Estimated by a model fitted to DFT

According to surrogate r²SCAN+rVV10, the cubic CuS2(110)/cubic BaNbO3(110) interface has a work per unit area to separate the interface into two free surfaces of 1.98 J m⁻².
According to surrogate r²SCAN+rVV10, the orthorhombic NbB(010)/hexagonal CdSe(11-20) interface (remark: this method failed a lab check: work of separation) has a work per unit area to separate the interface into two free surfaces of 2.14 J m⁻².
According to surrogate r²SCAN+rVV10, the orthorhombic FeAl6(100)/tetragonal Hf3Ge2(110) interface has a work per unit area to separate the interface into two free surfaces of 3.27 J m⁻².
According to surrogate r²SCAN+rVV10, the hexagonal Er(0001)/hexagonal BN(0001) interface (remark: this method failed a lab check: work of separation) has a work per unit area to separate the interface into two free surfaces of 0.74 J m⁻².
According to surrogate r²SCAN+rVV10, P63/mmc CuAlO2(10-10) on R-3m RbLaS2(0001) has a work per unit area to separate the interface into two free surfaces of 0.26 J m⁻².
At the surrogate r²SCAN+rVV10 level, the orthorhombic LaGaO3(100)/cubic KMgH3(110) interface shows a work per unit area to separate the interface into two free surfaces of 2.13 J m⁻².
According to surrogate r²SCAN+rVV10, Im-3m Mo(100) on I4/mmm HfH2(112) has a work per unit area to separate the interface into two free surfaces of 4.24 J m⁻².
According to surrogate r²SCAN+rVV10, the tetragonal Rb2HgO2(001)/tetragonal Sr3Ti2O7(001) interface has a work per unit area to separate the interface into two free surfaces of 0.66 J m⁻².
According to surrogate r²SCAN+rVV10, the hexagonal AlTi4N3(0001)/cubic NaBr(100) interface (remark: this method failed a lab check: work of separation) has a work per unit area to separate the interface into two free surfaces of 0.59 J m⁻².
At the surrogate r²SCAN+rVV10 level, a Cr(110) coating on Ta2Si(101) (remark: this method has passed no lab check, and failed one on pairs that react) shows a reversible work per unit area to separate the interface into two free surfaces of 4.66 J m⁻².
At the surrogate r²SCAN+rVV10 level, the cubic LaPd3(111)/hexagonal MoSe2(0001) interface (remark: this method failed a lab check: work of separation) shows a work per unit area to separate the interface into two free surfaces of 1.05 J m⁻².
At the surrogate r²SCAN+rVV10 level, the cubic OsSi(100)/cubic RuGe(100) interface shows a work per unit area to separate the interface into two free surfaces of 4.85 J m⁻².
According to surrogate r²SCAN+rVV10, the hexagonal Hf5Ge3(10-10)/tetragonal MoB(001) interface has a work per unit area to separate the interface into two free surfaces of 4.53 J m⁻².
According to surrogate r²SCAN+rVV10, the cubic ScPd3(110)/TaN(11-20) [P-6m2] interface has a work per unit area to separate the interface into two free surfaces of 3.65 J m⁻².
At the surrogate r²SCAN+rVV10 level, Fm-3m HfN(100) on P-3m1 HfS2(0001) (remark: this method failed a lab check: work of separation) shows a work per unit area to separate the interface into two free surfaces of 1.65 J m⁻².
According to surrogate r²SCAN+rVV10, Cmcm ScGe(001) on Fm-3m ThO2(111) (remark: this method failed a lab check: work of separation) has a work per unit area to separate the interface into two free surfaces of 1.13 J m⁻².